However they are worded, all statements below give machine-learned estimates of the named method's results, not calculations or measurements. Some random noise has been added.

In the ML-estimated DFT (r2SCAN) description of Fe(110) deposited over Cl at an areal density of 3.0 nm^-2 on NaCl(110) (remark: not checked against measurements), the relaxed work of separation (cost per unit area of detaching the film, with the impurity on the more favourable face) is 0.1 J/m².
In this work, the binding energy (positive if they attract) (between neutral defects) for an interstitial platinum atom neighboring an interstitial fluorine atom in disilicon dinitride oxide (Si₂N₂O) (Cmc2₁, orthorhombic) at the ML-estimated hybrid DFT (HSE06) level is 4.5 eV.
Density functional theory with ML-estimated DFT (r2SCAN) puts the segregation energy (dopant energy at the best interface site minus that inside the semiconductor) for Sn occupying one Si site at the Si(001) face beneath a layer of CaGe (remark: an idealized interface) at about -0.74 eV.
The ML-estimated DFT (r2SCAN) result for the segregation energy (energy change on moving the dopant from inside the semiconductor to its most stable interface site) of Mo at an interstitial site at the plane of contact between Ti5Ge3 and SiGe(110) (remark: an idealized interface) is about -1.92 eV.
Method: ML-estimated hybrid DFT (HSE06); property: interstitial trapping energy; structure: the complex formed when the Pd_i defect joins a dopant-vacancy complex of composition InV in diamond-cubic germanium (Fd-3m, No. 227) (remark: all defects neutral); value: 2.7 eV.
Next is N at a substitutional site adjacent to Y at a substitutional site in diamond-cubic Ge (Fd-3m), where ML-estimated hybrid DFT (HSE06) puts the binding energy (positive if they attract) (between neutral defects) at about 2.6 eV.
For the binding energy (positive if they attract) (between neutral defects) for a Zn–H defect pair (Zn_i–H_Ge) in α-germanium, the ML-estimated hybrid DFT (HSE06) value is about 3.4 eV.
The table lists the ML-estimated r²SCAN+rVV10 relaxed separation energy per unit area for HfSi(111) covered first with 14.5 atoms of Cl per square nanometre and then with Ag(001) (remark: this method has passed no lab check, and failed one on pairs that react) as 0.4 J/m².
The ML-estimated r²SCAN+rVV10 result for the interfacial work of separation of the Na(110)/LaAlO3(11-20) boundary decorated with Cl impurities at 1.4e15 cm⁻² (remark: this method failed a lab check: a work of adhesion's change between two substrates) is about 0.6 J/m².
In the case of a vacancy whose nearest neighbours include two Mg and one Sb in α-germanium, the total binding energy (neutral cluster relative to all its separate neutral parts, positive if bound) from ML-estimated hybrid DFT (HSE06) is 4.31 eV.
The short answer is that the ML-estimated DFT (r2SCAN) bulk-to-interface transfer energy (dopant energy at the best interface site minus that in the semiconductor) for an extra Ag atom between lattice sites at the interface of SiGe(001) with an overlayer of amorphous Hf0.7Al0.3O1.59N0.18 (remark: an idealized interface; a learned potential made the glass) is -1.7 eV.
ML-estimated DFT (r2SCAN) best-site segregation energy for the Al/SiGe(001) heterointerface hosting substitutional As on the Si site (remark: an idealized interface): -0.8 eV.
The impurity-modified work of separation for YF3(010) covered first with Zr at a coverage of 0.83 ML and then with Nb(110) (remark: this method failed a lab check: a work of adhesion's change between two substrates), according to ML-estimated r²SCAN+rVV10, is 0.8 J/m².
